1. K2CaPbCl6 (P2_1/c, no. 14): ML-r²SCAN shifted to the HSE06 gap with spin–orbit coupling ideal solar cell efficiency for a 0.5 μm thick absorber with direct absorption only 0.0 %